Surrogate-model predictions

| crystal | space group | system | method | remark | result |
|---|---|---|---|---|---|
| bixbyite In2O3 | - | Sc_{In}–H_{i} | surrogate hybrid DFT (HSE06) | - | binding energy of the complex for neutral pair from neutral constituents (positive means attraction) 0.17 eV |
| β-Si3N4 | No. 176 | Au_{i} migration, charge state 0 | ML-estimated DFT (r2SCAN) | - | migration barrier 0.25 eV |
| α-Al2O3 | No. 167 | Ba_{Al}–H_{i} | ML-estimated hybrid DFT (HSE06) | shallow levels aren't counted | trap level E_t − E_v (0/+) 1.16 eV |
| cubic Y2O3 | No. 206 | B_{Y}–P_{Y} | ML-predicted hybrid DFT (HSE06) | - | binding energy of the complex for B_{Y}^{•} + P_{Y}^{••} -> (B_{Y}-P_{Y})^{•••} (positive means attraction) 0.75 eV |
| InGaZnO4 | P2/m | Ti on Ga's site next to interstitial Li, an ordered alloy | surrogate hybrid DFT (HSE06) | - | binding energy of the complex for Ti_{Ga}^{•} + Li_{i}^{•} -> (Ti_{Ga}-Li_{i})^{••} (positive means attraction) -0.3 eV |
| wurtzite BeO | No. 186 | Hf_{i} migration, charge state +1 | ML-predicted DFT (r2SCAN) | - | migration barrier 1.56 eV |
| monoclinic Ga2O3 | - | Li_{Ga}–Re_{Ga} | ML-estimated hybrid DFT (HSE06) | - | binding energy of the complex for Li_{Ga}′′ + Re_{Ga}^{•} -> (Li_{Ga}-Re_{Ga})′ (positive means attraction) 1.03 eV |
| wurtzite ZnO | No. 186 | C_{Zn}–Zn_{i} | estimated hybrid DFT (HSE06) | shallow levels aren't counted | trap level E_t − E_v (+/2+) 2.19 eV |